Estimated by a model fitted to DFT

FePt(001)/PtAl(100) | estimated r2SCAN+rVV10 | work of separation: 3.19 J/m²
ScAl3(110)/ZnO(11-20) | estimated r2SCAN+rVV10 (remark: this method failed a lab check: work of separation) | work of separation: 2.12 J/m²
Rh(100)/AgAlSe2(110) | estimated r2SCAN+rVV10 (remark: this method failed a lab check: work of separation) | work of separation: 2.55 J/m²
RuAl(110)/RuO2(110) (rutile structure) | estimated r2SCAN+rVV10 (remark: this method has passed no lab check, and failed one on pairs that react) | work of separation: 3.24 J/m²
I41/amd TiO2(112) on I4mm BaSrTi2O6(110) [perovskite (100)] | estimated r2SCAN+rVV10 | work of separation: 1.62 J/m²
SrGa4(112)/TiPtGe(100) | estimated r2SCAN+rVV10 (remark: this method failed a lab check: work of separation) | work of separation: 2.33 J/m²
YbHg(110)/Rb2PbCl6(110) | estimated r2SCAN+rVV10 (remark: this method failed a lab check: work of separation) | work of separation: 2.62 J/m²
R-3c Ga2O3(01-12) on Fm-3m K2S(110) | estimated r2SCAN+rVV10 | work of separation: 0.83 J/m²
PbF2(111)/rhombohedral InSe(0001) | estimated r2SCAN+rVV10 | work of separation: 0.33 J/m²
Ag2BaSnSe4(001)/ZnF2(110) | estimated r2SCAN+rVV10 | work of separation: 0.37 J/m²
V3Si(111)/ZrSe2(0001) | estimated r2SCAN+rVV10 (remark: this method failed a lab check: work of separation) | work of separation: 2.26 J/m²